Learned estimates of DFT results for materials that may not exist:

With ML-HSE06, we obtain for rhombohedral Na5Ce3S8 (R-3m) a predicted band gap of 0.00 eV.

Calculations on Ce6HgSi2S14 (P3) with ML-HSE06 yield a predicted band gap of 2.49 eV.